Machine-learning estimates, not calculations

When thallium (10-10) [P6_3/mmc] deposited on magnesium titanate (01-12) [R-3] is calculated with surrogate r2SCAN+rVV10 (remark: this method failed a lab check: work of separation), the work of separation is 0.51 J/m².
When YPt2 (111) [Fd-3m] deposited on LaMg3 (111) [Fm-3m] is calculated with surrogate r2SCAN+rVV10, the work of separation is 3.34 J/m².
We ran surrogate r2SCAN+rVV10 on lutetium pyrosilicate (110) [C2/m] deposited on molybdenum trioxide (100) [Pnma] and found that its work of separation is 0.45 J/m².
We ran surrogate r2SCAN+rVV10 on germanium (110) [Fd-3m] deposited on BST50 (100) [I4mm] [perovskite (110)] and found that its work of separation is 1.23 J/m².